Estimated by a model fitted to DFT

## quartz (silicon dioxide) (#154), Se<sub>O</sub>-V<sub>Si</sub>
surrogate HSE results
remark: shallow levels aren't counted
transition level below conduction band (0/-1): 2.63 eV